Approximate values from a learned model for materials that may not exist (not first-principles results)

Compound; Space group; Functional; Result
HfCu2PIrRh3; P-6m2; ML-r²SCAN; shear modulus of elasticity 76 GPa
Ba4Sr2Mg3Sc18; C2/c; ML-r2SCAN+rVV10; formation enthalpy 0.12 eV per atom